Estimated by a model fitted to DFT

1. TiO (001)/Nb$_{21}$S$_8$ (110) interface: surrogate r²SCAN+rVV10 work of separation (WoS) 3.05 J m⁻²
2. NbB (001)/AuZn (110) interface: surrogate r²SCAN+rVV10 work of separation (WoS) 3.31 J m⁻²
3. SiTe$_2$ (01-11)/LaPt$_2$ (100) interface: surrogate r²SCAN+rVV10 work of separation (WoS) 2.35 J m⁻²
4. Cu$_3$TaSe$_4$ (110)/YNiBi (110) interface: surrogate r²SCAN+rVV10 work of separation (WoS) 1.2 J m⁻²
5. Co$_2$MnAl (100)/LaSF (101) interface: surrogate r²SCAN+rVV10 (remark: this method failed a lab check: work of separation) work of separation (WoS) 1.76 J m⁻²
6. ErMg (100)/ZrGe (110) interface: surrogate r²SCAN+rVV10 work of separation (WoS) 2.47 J m⁻²
7. MgTiO$_3$ (10−14) (ilmenite type) covered by Mg (0001): surrogate r²SCAN+rVV10 (remark: this method failed a lab check: a work of adhesion's change between two substrates) interfacial cleavage energy 0.9 J m⁻²
8. HfW$_2$ (111)/Ac (111) interface: surrogate r²SCAN+rVV10 work of separation (WoS) 3.1 J m⁻²
9. V$_5$Si$_3$ (100)/ScAl$_3$ (100) interface: surrogate r²SCAN+rVV10 work of separation (WoS) 3.5 J m⁻²
10. K$_2$PdCl$_6$ (111)/HgF$_2$ (111) interface: surrogate r²SCAN+rVV10 work of separation (WoS) 0.44 J m⁻²
11. P63/m Si3N4(10-10) on P4/nmm CaHCl(001): surrogate r²SCAN+rVV10 work of separation (WoS) 0.44 J m⁻²
12. Pt$_6$Si$_5$ (001)/SrSn (001) interface: surrogate r²SCAN+rVV10 work of separation (WoS) 2.04 J m⁻²
13. TiN (110) (rock salt type) covered by Pt (111): surrogate r²SCAN+rVV10 (remark: this method has passed no lab check, and failed one on pairs that react) interfacial cleavage energy 4.02 J m⁻²
14. PrMg (111)/CdAs$_2$ (110) interface: surrogate r²SCAN+rVV10 (remark: this method failed a lab check: work of separation) work of separation (WoS) 2.12 J m⁻²
15. P4/mmm MnIr(110) on P63mc CdS(10-10): surrogate r²SCAN+rVV10 (remark: this method failed a lab check: work of separation) work of separation (WoS) 1.7 J m⁻²
16. ZrTe$_2$ (0001)/TaAs$_2$ (20-1) interface: surrogate r²SCAN+rVV10 work of separation (WoS) 0.44 J m⁻²